# Surrogate-model predictions for known or invented materials (not calculations)

[ML-r2SCAN with HSE06 band edges] triclinic C₁₀H₁₇ON (P1, #1), S dopant on a N site, growth conditions giving the lowest defect formation energy (remark: further charges may be stable): formation energy with Fermi level in mid gap = 1.82 eV
[ML-r2SCAN] cubic MnZrCoSi (F4̄3m, #216): formation energy = -0.33 eV/atom
[ML-r2SCAN+rVV10] Y2SeS5 (R3): formation energy = -1.43 eV/atom
[ML-r2SCAN] Ta2AlC on CdTe(110): interface energy = 0.85 J/m²